Crystal; Symmetry; Case; Functional; Remark; Result
ScZn in contact with zinc selenide (001); -; -; ML-r2SCAN; -; interfacial energy σ -0.6 J/m^2
W3Au on amorphous ZrO2; -; -; ML-r2SCAN; "a learned potential made the glass; this method failed a lab check"; effective gate work function φm,eff 4.2 eV
LaTiSbO6; P312; -; ML-r2SCAN; -; mh* 4 m_e
niobium diselenide/1L molybdenum diselenide contact; -; -; ML-r2SCAN+rVV10 with HSE06 band edges; this method failed a lab check; electron Schottky barrier 1.6 eV
PtS2; P-3m1; neutral Pt vacancy, Pt-rich; ML-r2SCAN+rVV10; -; formation enthalpy 4.1 eV
Lu3Hf3Sc2Sn2Br5O15; P1; neutral oxygen vacancy, O-rich growth conditions; ML-r2SCAN; -; formation enthalpy 4.2 eV
Sr8La3Cu4AgPt2; C2/m; -; ML-r2SCAN; -; formation energy per atom -0.3 eV/atom
nickel disilicide in contact with c-BN(001); -; -; ML-r2SCAN with HSE06 band edges; this method failed a lab check; electron Schottky barrier 3.1 eV
K3F4; R-3m; -; ML-r2SCAN; -; mh* 14 m_e
Y3ZrNb36; P4/m; -; ML-r2SCAN, quasi-harmonic to first order; -; average linear CTE at 300 K (r2SCAN) 8 10⁻⁶/K
palladium(001)/Y-terminated yttrium diboride (11−21) interface; -; -; ML-r2SCAN+rVV10; this method failed a lab check; ideal work of separation 3.9 J/m^2
Y2Sc9Al8Ni9Pd12; P4/mmm; -; ML-r2SCAN; -; shear modulus 46 GPa